Estimated by a model fitted to DFT

ML-DFT-HSE06 run on 4H-SiC, Zn_C-Be_Si (remark: shallow levels aren't counted) finished: trap level E_t − E_v (-2/-3) = 2.74 eV
ML-DFT-HSE06 run on monoclinic HfO2 [P21/c], interstitial Cu next to interstitial Li finished: association energy for neutral defects (energy released on pairing) = 1.39 eV